Properties predicted by machine learning (not simulated directly).

ML-r2SCAN+rVV10 with HSE06 band edges predicts that Fm-3m Au(110) on Fm-3m NaCl(100) (remark: this method failed a lab check) has an n-type Schottky barrier of 3.1 eV.

ML-r2SCAN+rVV10 with HSE06 band edges gives the Al (100) (Fm-3m)/HgCdO2 (100) (C2/m) interface (remark: this method failed a lab check) an n-type Schottky barrier of -0.1 eV.